Calculated results with some random noise added

The 1NN complex of H at an interstitial site with B at a site normally held by Ga in wurtzite GaN (P63mc) was studied in approximate HSE06, where its neutral-state association energy equals 1.61 eV. The La_Zr-Si_Hf complex in HfZrO4 (Pc) (an ordered alloy) was studied in approximate HSE06 (remark: the host may rearrange around La_Zr–Si_Hf(+2); the host may rearrange around La_Zr(+2)), where its pair binding energy for a Fermi level at the host's own trapped hole's level equals 0.59 eV. Within approximate HSE06, a single O vacancy and the Al monovacancy side by side in theta-Al2O3 (C2/m) (remark: v_Al(-3) may not be converged) is found to have a fixed-charge binding energy (q = -1) of 4.5 eV. The F_O-O_i pair in β-Ga2O3 was studied in approximate HSE06 (remark: F_O–O_i(-1) has rearranged away from the named sites), where its binding energy of the -1 complex equals 2.92 eV. Within approximate HSE06, Mg replacing a Hf atom paired with substitutional Ti on the Hf sublattice in polar orthorhombic HfO2 (Pca21) (remark: the host may rearrange around Mg_Hf–Ti_Hf(0); the host may rearrange around Mg_Hf(0)) is found to have a neutral-state association energy of 1.11 eV. N on As's site next to a vacancy of Ga in zinc-blende GaAs was studied in approximate HSE06 (remark: v_Ga can rearrange into a lower defect), where its binding energy, neutral complex from neutral partners equals -0.05 eV. The F_C-V_Si complex in 4H-SiC (P63mc) was studied in approximate HSE06 (remark: v_Si can rearrange into a lower defect), where its pair binding energy (F_C(+1) + v_Si(-2) → F_C–v_Si(-1)) equals 4.23 eV.